# Approximate values from a learned model for materials that may not exist (not simulated directly)

When a neutral Nb vacancy in Au3NbSe4 (P-43m) (Nb-rich) is calculated with ML-r²SCAN+rVV10, the energy of formation is 5.06 eV. When a neutral O vacancy in orthorhombic Tm2InPbO (Cmmm) (oxygen chemical potential at its upper limit) is calculated with ML-r²SCAN+rVV10, the energy of formation is 6.46 eV. When a neutral Sc vacancy in cubic Sc3ZnN (Pm-3m) (scandium chemical potential at its upper limit) is calculated with ML-DFT (r2SCAN), the energy of formation is 2.97 eV. We ran ML-DFT (r2SCAN) on a neutral Si vacancy in trigonal Tm32Si4Sb3P21 (P31m) (silicon chemical potential at its upper limit) and found that its energy of formation is 2.23 eV. When a neutral B vacancy in orthorhombic V3Mo2B6 (Cmmm) (boron chemical potential at its upper limit) is calculated with ML-DFT (r2SCAN), the energy of formation is 1.05 eV. When a neutral Se vacancy in rhombohedral Rh3ZnSnSe2 (R-3m) (selenium chemical potential at its upper limit) is calculated with ML-r²SCAN+rVV10, the energy of formation is 2.67 eV. When a neutral Ag vacancy in monoclinic Ag2CdSiOS3 (Cm) (silver chemical potential at its upper limit) is calculated with ML-DFT (r2SCAN), the energy of formation is 0.53 eV. When a neutral Ga vacancy in Ga2SnTe (I-42d) (Ga-rich) is calculated with ML-r²SCAN+rVV10, the energy of formation is 1.41 eV.